Estimated by a model fitted to DFT

crystal	functional	remark	work of interfacial separation [J/m2]
PtSi (100) (Pnma) grown on Ga (001) (Cmce)	ML-r2SCAN+rVV10	-	2.1
ZnP2 (001) (P43212) grown on CaZnF4 (001) (I41/a)	ML-r2SCAN+rVV10	-	0.6
P-421c Pd4Se(001) on R-3c Fe2O3(01-12)	ML-r2SCAN+rVV10	this method failed a lab check: work of separation	1.9
Rb2O (110) (Fm-3m) grown on SrZrN2 (10-14) (R-3m)	ML-r2SCAN+rVV10	-	0.7
P21/m Ir4Si5(100) on P-3m1 PtS2(0001)	ML-r2SCAN+rVV10	this method failed a lab check: work of separation	1.3
I4/mcm CoSn2(100) on Pmmn Cu3Al(021)	ML-r2SCAN+rVV10	-	1.9
Zr3AlN (001) (Cmcm) grown on YPt3 (111) (Pm-3m)	ML-r2SCAN+rVV10	-	3.7
BiInO3 (100) (Pna21) grown on BeTe (100) (F-43m)	ML-r2SCAN+rVV10	-	1.6